Machine-learning estimates, not calculations

ML-estimated r2SCAN+rVV10 gives fcc lead(110) deposited on rhombohedral Ca<sub>2</sub>PI(0001) (remark: this method failed a lab check: work of separation) an ideal work of separation of 0.22 J m⁻².